hexagonal V<sub>2</sub>AlC (0001)/cubic RuAl (100), coincidence cell 3
functional: ML-r²SCAN+rVV10
remark: this method failed a lab check
work of separation: 6.33 J/m²

hexagonal C (0001)/tetragonal BaAu<sub>2</sub>O<sub>4</sub> (110)
functional: ML-r²SCAN+rVV10
remark: this method failed a lab check
work of separation: 0.41 J/m²

cubic Na<sub>2</sub>Se (110)/monoclinic HfSe<sub>3</sub> (001)
functional: ML-r²SCAN+rVV10
remark: this method failed a lab check
work of separation: 0.30 J/m²

tetragonal Sr<sub>4</sub>P<sub>2</sub>O (101)/tetragonal TiGa<sub>3</sub> (001)
functional: ML-r²SCAN+rVV10
remark: this method failed a lab check
work of separation: 1.37 J/m²

tetragonal TaAs (001)/tetragonal Cu<sub>2</sub>CdGeSe<sub>4</sub> (001)
functional: ML-r²SCAN+rVV10
remark: this method failed a lab check
work of separation: 2.83 J/m²

cubic NbN (100)/W (110) [Im-3m]
functional: ML-r²SCAN+rVV10
remark: this method failed a lab check
work of separation: 3.63 J/m²

rhombohedral Sb (0001)/tetragonal AlInP<sub>2</sub> (100) [zincblende (110)]
functional: ML-r²SCAN+rVV10
remark: this method failed a lab check
work of separation: 0.41 J/m²

cubic SrO (100)/cubic Cu<sub>3</sub>TaSe<sub>4</sub> (100)
functional: ML-r²SCAN+rVV10
remark: this method failed a lab check
work of separation: 0.93 J/m²

trigonal ZrSe<sub>2</sub> (0001)/tetragonal CaGeN<sub>2</sub> (110)
functional: ML-r²SCAN+rVV10
remark: this method failed a lab check
work of separation: 0.42 J/m²

cubic LiF (100)/cubic CrN (100)
functional: ML-r²SCAN+rVV10
remark: this method failed a lab check
work of separation: 1.04 J/m²

hexagonal TaB<sub>2</sub> (0001)/tetragonal AgAlTe<sub>2</sub> (101)
functional: ML-r²SCAN+rVV10
remark: this method failed a lab check
work of separation: 2.27 J/m²

trigonal ZrSe<sub>2</sub> (0001)/cubic CdTe (100)
functional: ML-r²SCAN+rVV10
remark: this method failed a lab check
work of separation: 0.25 J/m²

hexagonal TaSi<sub>2</sub> (0001)/rhombohedral Ba<sub>3</sub>As<sub>2</sub>O<sub>8</sub> (0001)
functional: ML-r²SCAN+rVV10
remark: this method failed a lab check
work of separation: 0.68 J/m²

cubic NbN (100)/rhombohedral B<sub>6</sub>O (01-12)
functional: ML-r²SCAN+rVV10
remark: this method failed a lab check
work of separation: 2.49 J/m²

orthorhombic LaYO<sub>3</sub> (100)/cubic Li (110)
functional: ML-r²SCAN+rVV10
remark: this method failed a lab check
work of separation: 1.33 J/m²

tetragonal CaMoO<sub>4</sub> (101)/rhombohedral SmSI (0001)
functional: ML-r²SCAN+rVV10
remark: this method failed a lab check
work of separation: 0.26 J/m²